amorphous lanthanum barium phosphorus titanium oxide (Ba/(La+Ba+P+Ti) = 0.32, P/(La+Ba+P+Ti) = 0.19, Ti/(La+Ba+P+Ti) = 0.17) / ML-r2SCAN with HSE06's shift (remark: a learned potential made the glass; this method failed a lab check) / n (λ = 633 nm): 1.88
Fe₂Mn₃O₁₈Te₃Zn (I4̄) / ML-DFT (r2SCAN) / absolute value of the hydrostatic piezoelectric modulus dh: 0.1 pC/N
Ra3SrTe8O28 (P1) / ML-hybrid DFT (HSE06) / estimated lowest direct bandgap: 3.3 eV
InO₈RbS₂ (P3̄m1) / ML-hybrid DFT (HSE06) / αel: 14 Å³ per formula unit
La4YZrZn5Co2 (Pmma) / ML-DFT (r2SCAN) / single-crystal elastic constant C66: 40 GPa
AsPd₂₃Pt₁₅Sn₂Ta₆ (C2/m) / ML-DFT (r2SCAN) / E_coh per atom: 5.5 eV/atom
barium calcium tin carbide Ba₆Ca₄Sn₅C₅ (Cccm) / ML-r2SCAN+rVV10 / R at λ = 450 nm: 40 %
B₁₂Fe₁₂Ir₃NiSi₄ (R3) / ML-DFT (r2SCAN) / Fermi-level density of states g(EF) in the presence of SOC: 0.36 per eV per atom
CsKRb₂S₆V₂ (P1̄) / ML-r2SCAN+rVV10 / ν: 0.29
Al₆BCa₉Pd₁₃Pt (C2) / ML-DFT (r2SCAN) / bulk/shear modulus ratio: 2.6
NaScMgWO6 (Pc) / ML-hybrid DFT (HSE06) / refractive index (RI): 2.0
Sc-Rh-In compound Sc₂RhIn₈ (P4/mmm) / ML-DFT (r2SCAN) / longitudinal wave speed cL: 3.9 km s⁻¹